Approximate values from a learned model for possibly hypothetical materials (not first-principles results).

| crystal | method | remark | formation energy E_f [eV atom⁻¹] |
|---|---|---|---|
| amorphous Al63Y37 oxynitride with 27% N | ML-r2SCAN | a learned potential made the glass | -2.78 |
| amorphous Ge6S85Sb9 | ML-r2SCAN+D3 | a learned potential made the glass | -0.02 |
| amorphous As8Se81Te11 | ML-r2SCAN+D3 | a learned potential made the glass | 0.08 |
| amorphous Ga8Ge45S33Si14 | ML-r2SCAN+D3 | a learned potential made the glass | -0.19 |
| amorphous Si78Mg22 oxynitride with 38% N | ML-r2SCAN | a learned potential made the glass | -2.13 |
| amorphous Si45Al39Y16 oxynitride with 15% N | ML-r2SCAN | a learned potential made the glass | -2.82 |
| amorphous SiTaOxNy (Si:Ta = 66:34, O:N = 88:12) | ML-r2SCAN | a learned potential made the glass | -2.64 |
| amorphous Y0.68Al0.2Si0.12O1.56 | ML-r2SCAN | a learned potential made the glass | -3.47 |
| amorphous SiSrAlOxNy (Si:Sr:Al = 71:24:5, O:N = 60:40) | ML-r2SCAN | a learned potential made the glass | -2.25 |
| amorphous Sr45Se38Al17 oxide | ML-r2SCAN | a learned potential made the glass | -2.52 |
| amorphous Ga9Ge18Te73 | ML-r2SCAN+D3 | a learned potential made the glass | -0.01 |
| amorphous AlSrOxNy (Al:Sr = 83:17, O:N = 76:24) | ML-r2SCAN | a learned potential made the glass | -2.65 |
| amorphous Al0.51Ta0.26La0.23O1.76 | ML-r2SCAN | a learned potential made the glass | -3.26 |
| amorphous Sb21S20Se59 | ML-r2SCAN+D3 | a learned potential made the glass | -0.03 |
| amorphous Si53Al47 oxynitride with 24% N | ML-r2SCAN | a learned potential made the glass | -2.49 |
| amorphous Si16Ga11Se73 | ML-r2SCAN+D3 | a learned potential made the glass | -0.31 |